amorphous 62.2Al<sub>2</sub>O<sub>3</sub>-31.9SiO<sub>2</sub>-5.9B<sub>2</sub>O<sub>3</sub> (mol%) / ML-r2SCAN+rVV10 (remark: a learned potential made the glass) / modulus of elasticity in tension: 128 GPa
amorphous Se31Te28Ga26Ge15 oxide / ML-r2SCAN+rVV10 (remark: a learned potential made the glass) / modulus of elasticity in tension: 50.0 GPa
amorphous Ga42Si35La23 oxide / ML-r2SCAN+rVV10 (remark: a learned potential made the glass) / modulus of elasticity in tension: 80 GPa
melt-quenched amorphous As₁₁Bi₃Te₈₆ / ML-r2SCAN+rVV10 (remark: a learned potential made the glass) / modulus of elasticity in tension: 19.1 GPa
melt-quenched amorphous P₀.₇₂Hf₀.₂₁Zr₀.₀₇O₂.₃₆ / ML-r2SCAN+rVV10 (remark: a learned potential made the glass) / modulus of elasticity in tension: 64 GPa
melt-quenched amorphous SiAlOxNy (Si:Al = 61:39, O:N = 47:53) / ML-r2SCAN+rVV10 (remark: a learned potential made the glass) / modulus of elasticity in tension: 183 GPa
amorphous Mo57Al32Ta11 oxynitride with 26% N / ML-r2SCAN+rVV10 (remark: a learned potential made the glass) / modulus of elasticity in tension: 119 GPa
melt-quenched amorphous HfYLaOxNy (Hf:Y:La = 82:10:8, O:N = 68:32) / ML-r2SCAN+rVV10 (remark: a learned potential made the glass) / modulus of elasticity in tension: 145 GPa
melt-quenched amorphous Ge₄S₁₀Se₆₈Si₁₈ / ML-r2SCAN+rVV10 (remark: a learned potential made the glass) / modulus of elasticity in tension: 11.5 GPa
a-B₈Co₈₄Cr₈ / ML-r2SCAN (remark: a learned potential made the glass; the modulus is about 15% above a fully relaxed glass's) / modulus of elasticity in tension: 158 GPa
a-B₂₀Co₇₅Zr₅ / ML-r2SCAN (remark: a learned potential made the glass; the modulus is about 15% above a fully relaxed glass's) / modulus of elasticity in tension: 175 GPa
amorphous Ga14Ge24As4Te58 / ML-r2SCAN+rVV10 (remark: a learned potential made the glass) / modulus of elasticity in tension: 25.7 GPa
melt-quenched amorphous S₂₈Se₄₄W₂₈ / ML-r2SCAN+rVV10 (remark: a learned potential made the glass) / modulus of elasticity in tension: 38.8 GPa
melt-quenched amorphous Al₀.₄₈Zr₀.₂₃Nb₀.₁₇Ta₀.₁₂O₁.₉₀₅ / ML-r2SCAN+rVV10 (remark: a learned potential made the glass) / modulus of elasticity in tension: 127 GPa
amorphous 37Nb<sub>2</sub>O<sub>5</sub>-43.8SiO<sub>2</sub>-19.2TiO<sub>2</sub> (mol%) / ML-r2SCAN+rVV10 (remark: a learned potential made the glass) / modulus of elasticity in tension: 66 GPa
amorphous Y63Sr25Si6Zr6 oxide / ML-r2SCAN+rVV10 (remark: a learned potential made the glass) / modulus of elasticity in tension: 90 GPa
amorphous Co39Y25Fe36 / ML-r2SCAN (remark: a learned potential made the glass; the modulus is about 15% above a fully relaxed glass's) / modulus of elasticity in tension: 86 GPa
melt-quenched amorphous Hf₀.₄₄Al₀.₂₈Sc₀.₂₃Ta₀.₀₅O₁.₇₇ / ML-r2SCAN+rVV10 (remark: a learned potential made the glass) / modulus of elasticity in tension: 146 GPa
melt-quenched amorphous Al₁₁B₆₆H₂₃ (1.526 g/cm3) / ML-r2SCAN+rVV10 (remark: a learned potential made the glass) / modulus of elasticity in tension: 85 GPa
melt-quenched amorphous Ta₀.₆₉Sc₀.₁₅Ti₀.₀₈Zn₀.₀₈O₂.₁₉ / ML-r2SCAN+rVV10 (remark: a learned potential made the glass) / modulus of elasticity in tension: 100 GPa
melt-quenched amorphous Zr₀.₈₁W₀.₁₉O₂.₁₉ / ML-r2SCAN+rVV10 (remark: a learned potential made the glass) / modulus of elasticity in tension: 111 GPa
melt-quenched amorphous Ca₀.₄₈Hf₀.₃₁Ti₀.₁₈La₀.₀₃O₁.₅₀₅ / ML-r2SCAN+rVV10 (remark: a learned potential made the glass) / modulus of elasticity in tension: 98 GPa
amorphous Si93Zr7 oxynitride with 38% N / ML-r2SCAN+rVV10 (remark: a learned potential made the glass) / modulus of elasticity in tension: 133 GPa
melt-quenched amorphous Ta₀.₈Zn₀.₂O₂.₂ / ML-r2SCAN+rVV10 (remark: a learned potential made the glass) / modulus of elasticity in tension: 93 GPa